Values estimated by a neural network (not simulated directly)

When As vacancy in TcCd7As16 in I222 is calculated with ML-HSE (remark: further charges may be stable), the trap level E$_{t}$ − E$_{v}$ (−1/0) is 0.71 eV.
When an Au substitutional on Fr in ordered FrI0.25Br0.75 in Cmmm is calculated with ML-r2SCAN+rVV10 with HSE06 band edges (remark: further charges may be stable), the trap level E$_{t}$ − E$_{v}$ (−1/0) is 3.71 eV.
When the Br$_{Te}$ defect in orthorhombic Rb$_{2}$Te$_{3}$ in Pnma, #62 is calculated with ML-r2SCAN+rVV10 with HSE06 band edges (remark: further charges may be stable), the trap level E$_{t}$ − E$_{v}$ (−1/0) is 0.81 eV.
We ran ML-HSE on the Ni$_{Ca}$ defect in cubic ordered Ca$_{0.25}$Sr$_{0.75}$F$_{2}$ in Pm$\bar{3}$m, #221 (remark: further charges may be stable) and found that its trap level E$_{t}$ − E$_{v}$ (−1/0) is 6.67 eV.
We ran ML-r2SCAN with HSE06 band edges on the K$_{Ba}$ defect in rhombohedral Al$_{2}$BaSb$_{2}$O$_{7}$ in R32, #155 (remark: further charges may be stable) and found that its trap level E$_{t}$ − E$_{v}$ (−1/0) is 0.98 eV.
When a vanadium-on-In antisite in monoclinic InVO$_{4}$ (indium orthovanadate) in C2/c, #15 is calculated with ML-HSE (remark: further charges may be stable), the trap level E$_{t}$ − E$_{v}$ (−1/0) is 3.50 eV.
When the O$_{i}$ defect in trigonal InPO$_{4}$ (indium orthophosphate) in P3$_{1}$21, #152 is calculated with ML-HSE (remark: further charges may be stable), the trap level E$_{t}$ − E$_{v}$ (−1/0) is 3.12 eV.
When the N$_{Te}$ defect in rhombohedral ordered Sn$_{0.5}$Ge$_{0.5}$Te in R3m, #160 is calculated with ML-r2SCAN+rVV10 with HSE06 band edges (remark: further charges may be stable), the trap level E$_{t}$ − E$_{v}$ (−1/0) is 0.01 eV.
When the V$_{F}$ defect in monoclinic WCaF$_{5}$ in P2$_{1}$/c, #14 is calculated with ML-DD-RSH-CAM (remark: further charges may be stable), the trap level E$_{t}$ − E$_{v}$ (−1/0) is 4.74 eV.
We ran ML-r2SCAN with HSE06 band edges on the V$_{S}$ defect in tetragonal Ag$_{2}$RaGeS$_{4}$ in I$\bar{4}$2m, #121 (remark: further charges may be stable) and found that its trap level E$_{t}$ − E$_{v}$ (−1/0) is 1.42 eV.
When the Ga$_{Ge}$ defect in hexagonal BaGeTeO$_{6}$ in P$\bar{6}$c2, #188 is calculated with ML-HSE (remark: further charges may be stable), the trap level E$_{t}$ − E$_{v}$ (−1/0) is 1.08 eV.
We ran ML-r2SCAN with HSE06 band edges on P on Si's site in SiS2 in I-42d (remark: further charges may be stable) and found that its trap level E$_{t}$ − E$_{v}$ (−1/0) is 2.70 eV.
We ran ML-r2SCAN+rVV10 with HSE06 band edges on the Sc$_{Sb}$ defect in monoclinic SnZnSbAs in Cc, #9 (remark: further charges may be stable) and found that its trap level E$_{t}$ − E$_{v}$ (−1/0) is 0.14 eV.
When the Sn$_{i}$ defect in orthorhombic SnZn$_{2}$Te$_{4}$ in Pnma, #62 is calculated with ML-r2SCAN with HSE06 band edges (remark: further charges may be stable), the trap level E$_{t}$ − E$_{v}$ (−1/0) is 1.10 eV.
We ran ML-r2SCAN with HSE06 band edges on the Al$_{Hf}$ defect in triclinic PtHfPb$_{2}$O$_{6}$ in P$\bar{1}$, #2 (remark: further charges may be stable) and found that its trap level E$_{t}$ − E$_{v}$ (−1/0) is 0.40 eV.
When H on O's site in KCd(OCN)3 in Pnma is calculated with ML-r2SCAN with HSE06 band edges (remark: further charges may be stable), the trap level E$_{t}$ − E$_{v}$ (−1/0) is 3.57 eV.
We ran ML-r2SCAN with HSE06 band edges on the Li$_{Zn}$ defect in orthorhombic ZnInGaO$_{4}$ (IGZO) in Cmcm, #63 (remark: further charges may be stable) and found that its trap level E$_{t}$ − E$_{v}$ (−1/0) is 1.22 eV.
We ran ML-r2SCAN with HSE06 band edges on the C$_{N}$ defect in monoclinic SrCa$_{2}$Li$_{4}$Ge$_{2}$N$_{6}$ in C2/m, #12 (remark: further charges may be stable) and found that its trap level E$_{t}$ − E$_{v}$ (−1/0) is 1.55 eV.
We ran ML-r2SCAN+rVV10 with HSE06 band edges on the Ni$_{Li}$ defect in beta-NaFeO2-type LISe (remark: further charges may be stable) and found that its trap level E$_{t}$ − E$_{v}$ (−1/0) is 2.71 eV.
We ran ML-HSE on Cl on O's site in ErPO4 in I41/amd (remark: further charges may be stable; 4f levels left out) and found that its trap level E$_{t}$ − E$_{v}$ (−1/0) is 5.00 eV.
We ran ML-r2SCAN+rVV10 with HSE06 band edges on the Se$_{Al}$ defect in tetragonal AlPSe$_{4}$ in P$\bar{4}$2c, #112 (remark: further charges may be stable) and found that its trap level E$_{t}$ − E$_{v}$ (−1/0) is 1.01 eV.
We ran ML-HSE on vanadium replacing Zr in orthorhombic ZrO$_{2}$ (zirconium oxide) in Pbca, #61 (remark: further charges may be stable) and found that its trap level E$_{t}$ − E$_{v}$ (−1/0) is 2.58 eV.
When the N$_{Te}$ defect in trigonal CdCa$_{2}$Te$_{3}$ in P3$_{2}$, #145 is calculated with ML-DD-RSH-CAM (remark: further charges may be stable), the trap level E$_{t}$ − E$_{v}$ (−1/0) is 0.46 eV.
We ran ML-HSE on the N$_{S}$ defect in rhombohedral CaS (calcium monosulfide) in R3m, #160 (remark: further charges may be stable) and found that its trap level E$_{t}$ − E$_{v}$ (−1/0) is 1.34 eV.